Output of a DFT surrogate for real and hypothetical materials:

ML-r²SCAN gives Ge2 O12 Y5 (C2/m, No. 12) an estimated band gap Eg of 0.00 eV.
ML-r2SCAN+rVV10 predicts that intermetallic Fe4CoBi2 (I4/mcm, No. 140) has an estimated band gap Eg of 0.00 eV.
ML-r2SCAN+U predicts that FeRhO3 (iron rhodium oxide) (P6_3/mmc, No. 194) has an estimated band gap Eg of 0.98 eV.
ML-r²SCAN gives Mg3Al4N6 (P-3m1) an estimated band gap Eg of 2.27 eV.